ML estimates for materials that may not exist (not calculations)

When Ca3HfAs4 (Cmmm) is calculated with ML-r2SCAN+rVV10, the modulus of rigidity (G) is 37.3 GPa.